Output of a DFT surrogate for materials that may not exist:

At the ML-r2SCAN+rVV10 level, ZrC(100)/monolayer ZrS2 shows a unrelaxed work of separation of 0.90 J/m².
According to ML-r2SCAN+rVV10, monolayer GaSe on PtTe2 has a unrelaxed work of separation of 0.24 J/m².
According to ML-r2SCAN+rVV10, Ir(110)/monolayer phosphorene has a unrelaxed work of separation of 5.05 J/m².
At the ML-r2SCAN+rVV10 level, Ti(0001)/monolayer MoTe2 shows a unrelaxed work of separation of 1.61 J/m².
At the ML-r2SCAN+rVV10 level, RuAl(110)/monolayer WSSe (S side down) shows a unrelaxed work of separation of 1.39 J/m².
According to ML-r2SCAN+rVV10, Mo(110)/monolayer HfSe2 has a unrelaxed work of separation of 1.57 J/m².
At the ML-r2SCAN+rVV10 level, Co(0001)/monolayer PbI2 shows a unrelaxed work of separation of 0.59 J/m².
According to ML-r2SCAN+rVV10, Ru(0001)/monolayer phosphorene has a unrelaxed work of separation of 3.80 J/m².
According to ML-r2SCAN+rVV10, Fe(110)/monolayer GeS has a unrelaxed work of separation of 3.27 J/m².
According to ML-r2SCAN+rVV10, HfSiS/monolayer PtSe2 has a unrelaxed work of separation of 0.30 J/m².
At the ML-r2SCAN+rVV10 level, monolayer SnS on TiTe2 shows a unrelaxed work of separation of 0.33 J/m².
At the ML-r2SCAN+rVV10 level, NiSi2(110)/monolayer HfSe2 shows a unrelaxed work of separation of 0.36 J/m².
According to ML-r2SCAN+rVV10, monolayer HfSe2 on HfN(100) has a unrelaxed work of separation of 1.63 J/m².
At the ML-r2SCAN+rVV10 level, ZrSiSe/monolayer GeS shows a unrelaxed work of separation of 0.30 J/m².
According to ML-r2SCAN+rVV10, VN(100)/monolayer BiOI has a unrelaxed work of separation of 0.39 J/m².
According to ML-r2SCAN+rVV10, RuAl(110)/monolayer SnO has a unrelaxed work of separation of 2.01 J/m².
According to ML-r2SCAN+rVV10, Sb(0001)/monolayer MoSSe (Se side down) has a unrelaxed work of separation of 0.24 J/m².
According to ML-r2SCAN+rVV10, As(01-12)/monolayer ZrS2 has a unrelaxed work of separation of 0.36 J/m².
According to ML-r2SCAN+rVV10, HfTe2/monolayer ZrS2 has a unrelaxed work of separation of 0.23 J/m².
According to ML-r2SCAN+rVV10, NiAl(110)/monolayer GaSe has a unrelaxed work of separation of 0.32 J/m².
At the ML-r2SCAN+rVV10 level, Al(111)/monolayer α-In2Se3 (tetrahedral In down) shows a unrelaxed work of separation of 0.32 J/m².
According to ML-r2SCAN+rVV10, Zn(0001)/monolayer WSe2 has a unrelaxed work of separation of 0.43 J/m².
According to ML-r2SCAN+rVV10, monolayer SnS2 on Ag(111) has a unrelaxed work of separation of 0.88 J/m².
According to ML-r2SCAN+rVV10, Pd(110)/monolayer ZrS3 has a unrelaxed work of separation of 2.25 J/m².
According to ML-r2SCAN+rVV10, Re(0001)/monolayer ZrSe2 has a unrelaxed work of separation of 1.47 J/m².
According to ML-r2SCAN+rVV10, RhTe2/monolayer MoS2 has a unrelaxed work of separation of 0.31 J/m².
At the ML-r2SCAN+rVV10 level, Ag(111)/monolayer GaTe shows a unrelaxed work of separation of 0.62 J/m².
According to ML-r2SCAN+rVV10, Ag(100)/monolayer GeS has a unrelaxed work of separation of 0.82 J/m².
At the ML-r2SCAN+rVV10 level, W(110)/monolayer SnSe2 shows a unrelaxed work of separation of 6.30 J/m².
At the ML-r2SCAN+rVV10 level, monolayer ZrNCl on Ti(10-10) shows a unrelaxed work of separation of 1.37 J/m².
According to ML-r2SCAN+rVV10, Sn(100)/monolayer MoSi2N4 has a unrelaxed work of separation of 0.32 J/m².
According to ML-r2SCAN+rVV10, monolayer antimonene on Au(110) has a unrelaxed work of separation of 1.13 J/m².